Surrogate-model predictions

ML-estimated HSE06 predicts that interstitial C beside a Te_O substitution in monoclinic ZrO2 (P21/c) (remark: shallow levels aren't counted) has an energy of the 0/-2 transition below the conduction band bottom of 1.51 eV.